ML estimates for known or invented materials.

Within ML-r2SCAN, Li2 O16 S5 in C2/c is found to have a bulk modulus of 17.6 GPa.

As₂₂Ga₇Se₇₁ glass was studied in ML-r2SCAN with HSE06's shift (remark: a learned potential made the glass; this method failed a lab check), where its predicted Tauc gap equals 1.47 eV.